These calculated values have been blurred a little, so none is exact.

Note that the approximate r²SCAN 3D migration energy Em (upper bound) for Zn migration by the interstitial mechanism in ZrO2 (P21/c, monoclinic, charge 0) is about 2.5 eV.
If you need the 3D migration energy Em (upper bound) for interstitial Be (Beᵢ) diffusion in rhombohedral yttrium oxyfluoride (charge state +2), approximate r²SCAN gives 1.11 eV.
For interstitial Sn (Snᵢ) diffusion in zircon-type ZrSiO₄ (charge state +4) (remark: In r2SCAN a form with the displaced host atom further from the guest, or the host further rearranged, lies up to 0.6 eV below the lowest compact form), the 3D migration energy Em (upper bound) at the approximate r²SCAN level of theory is about 1.23 eV.
[approximate r²SCAN] The 3D migration energy Em (upper bound) for Pt migration by the interstitial mechanism in AlN (P63mc, wurtzite, charge 0) is 2.3 eV.
The approximate r²SCAN value of the 3D migration energy Em (upper bound) for interstitial S (Sᵢ) diffusion in ordered crystalline IGZO (charge state 0) is about 2.43 eV.
The predicted 3D migration energy Em (upper bound) for vacancy-assisted diffusion of substitutional Sn on Zn sites in wurtzite zinc oxide (charge state 0), using approximate r²SCAN, is 1.92 eV.
